Estimates, from a fitted model

# ML-estimated bulk modulus [GPa]; ML-estimated enthalpy of formation [eV atom⁻¹]; ML-estimated CTE [10⁻⁶/K]; ML-estimated highest Γ-point phonon frequency [meV]; ML-estimated elastic modulus [GPa]
Rb(FeSb3)4: 83, -0.13, 15, 31, 120
Eu$_8$Hf$_3$Mo: 24.5, -0.01, 21, 18, 36
RuPF: 145, -1.37, 10, 66, 200
NdRh3N: 188, -0.67, 9, 58, 180
I$_2$WO$_6$: 43.7, -1.07, 20, 120, 68
EuNiPt3: 156, -0.61, 10, 28, 180
SSb$_2$: 38.7, -0.18, 16, 32, 48
NiHO2: 106, -1.09, 11, 210, 130